Pnma GeSe(100) on Fm-3m PbTe(110); ML-r2SCAN+rVV10 with HSE06 band edges; valence offset (film less substrate): 0.0 eV
tetragonal Sm2O2Te (101) covered by cubic Bi4Si3O12 (100); ML-r2SCAN+rVV10 with HSE06 band edges (remark: 4f levels left out); valence offset (film less substrate): -2.7 eV
cubic Cu3TaS4 (110) covered by orthorhombic MoO3 (100); ML-r2SCAN+rVV10 with HSE06 band edges; valence offset (film less substrate): -2.4 eV
trigonal Nd2O3 (0001) covered by orthorhombic Sr3Sn2O7 (100), lattice match 3; ML-r2SCAN+rVV10 with HSE06 band edges (remark: 4f levels left out); valence offset (film less substrate): -0.4 eV
triclinic Mg2V2O7 (001) covered by cubic LiF (100); ML-r2SCAN+rVV10 with HSE06 band edges; valence offset (film less substrate): -2.0 eV
P63/mmc InSe(0001) on F-43m CdTe(110); ML-r2SCAN+rVV10 with HSE06 band edges; valence offset (film less substrate): -0.2 eV
tetragonal TeO2 (100) covered by cubic SrTiO3 (100), lattice match 3; ML-r2SCAN+rVV10 with HSE06 band edges; valence offset (film less substrate): 0.0 eV
cubic Cu3VSe4 (110) covered by rhombohedral Sr2NBr (10-14); ML-r2SCAN+rVV10 with HSE06 band edges; valence offset (film less substrate): 0.1 eV
monoclinic Ga2O3 (100) covered by tetragonal Cu2ZnSnSe4 (100); ML-r2SCAN+rVV10 with HSE06 band edges; valence offset (film less substrate): 2.1 eV
rhombohedral Fe2O3 (01-12) covered by trigonal AlPO4 (10-10); ML-r2SCAN+rVV10 with HSE06 band edges; valence offset (film less substrate): -3.4 eV
Fm-3m NaBr(110) on P63mc InN(10-10); ML-r2SCAN+rVV10 with HSE06 band edges; valence offset (film less substrate): -1.8 eV
cubic ZnGa2O4 (100) covered by hexagonal K3P (0001); ML-r2SCAN+rVV10 with HSE06 band edges; valence offset (film less substrate): 3.5 eV
MgSi7 (010) (Imma) covered by cubic Ar (111); ML-r2SCAN+rVV10 with HSE06 band edges; valence offset (film less substrate): -6.3 eV
orthorhombic YFeO3 (001) covered by tetragonal Ba2HfS4 (001); ML-r2SCAN+rVV10 with HSE06 band edges; valence offset (film less substrate): 0.7 eV
Fm-3m K2Te(111) on Pnma SrCaSn(001); ML-r2SCAN+rVV10 with HSE06 band edges; valence offset (film less substrate): -2.6 eV
F-43m BAs(111)B on P63/m Ba4Ta2O9(10-12); ML-r2SCAN+rVV10 with HSE06 band edges; valence offset (film less substrate): 3.3 eV